Bi₂InCu₃(010) slab (Cmcm) | ML-r2SCAN+rVV10 | E_vac − E_F: 4.26 eV
CdCu₂GeTe₂S₂ (C2), Au-for-Cu substitution (Au_{Cu}) | ML-r2SCAN with HSE06 band edges (remark: further charges may be stable) | (1+/0) charge transition level above the VBM: 0.34 eV
SnOsTh₂ (P2₁/m) | ML-r2SCAN+rVV10 | predicted VBM–CBM gap: 0.00 eV
BiSbTeS2 (Pnma) | ML-r2SCAN | electronic part of the relative permittivity (ε_el): 14.9
In₂Ca₃O₆ (Pmc2₁) | ML-r2SCAN | bulk elastic modulus: 123 GPa
glassy IGTO (Sn:In:Ga = 65:26:9) | ML-r2SCAN (remark: a learned potential made the glass) | zero-frequency dielectric constant: 14.8
GaRbO₂(110) slab (Fd3̄m) | ML-r2SCAN | γ_surf: 0.99 J m⁻²
amorphous Sn59Sb41 oxide | ML-r2SCAN+rVV10 (remark: a learned potential made the glass) | Young's modulus of elasticity: 109 GPa
C₁₂H₁₆INO₂S(101) slab (P2₁) | ML-r2SCAN | γ_surf: 0.04 J m⁻²
Fm3̄m SrO(100) with a Fd3̄m LaRh₂(100) overlayer, fit 2 | ML-r2SCAN+rVV10 with HSE06 band edges (remark: this method failed a lab check) | n-type Schottky barrier: 1.36 eV
Al₄CuPd₂ (P4/mmm) | ML-r2SCAN | predicted VBM–CBM gap: 0.00 eV
CoCs₃Br₅(100) slab (I4/mcm) | ML-r2SCAN | γ_surf: 0.14 J m⁻²